Estimated by a model fitted to DFT

With ML-predicted r²SCAN+rVV10, we obtain for the TiN(100)/LaSe(100) interface a work of separation per unit area of 1.1 J m-2.
With ML-predicted r²SCAN+rVV10, we obtain for the Ti(10$\bar{1}$1)/6H SiC(0001)B interface (remark: this method failed a lab check: work of separation) a work of separation per unit area of 6 J m-2.
Calculations on Pm-3m YMg(100) on Fm-3m La(100) with ML-predicted r²SCAN+rVV10 yield a work of separation per unit area of 2 J m-2.
With ML-predicted r²SCAN+rVV10, we obtain for the Ru$_5$Si$_3$(010)/AgAuF$_4$(110) interface (remark: this method failed a lab check: work of separation) a work of separation per unit area of 2.6 J m-2.
Calculations on P63/mmc Nb2GaC(0001) on P-3m1 TiSe2(0001) with ML-predicted r²SCAN+rVV10 yield a work of separation per unit area of 2.6 J m-2.
Calculations on Im-3m Ta(111) on Cmcm ZrTe5(010) with ML-predicted r²SCAN+rVV10 yield a work of separation per unit area of 2.2 J m-2.
With ML-predicted r²SCAN+rVV10, we obtain for the TiH$_2$(101)/Ag$_2$GeO$_3$(010) interface (remark: this method failed a lab check: work of separation) a work of separation per unit area of 1.9 J m-2.
Calculations on a Ce(111) coating on SiO$_2$(101) (α-cristobalite structure) with ML-predicted r²SCAN+rVV10 (remark: this method failed a lab check: a work of adhesion's change between two substrates) yield an interface separation energy of 0.6 J m-2.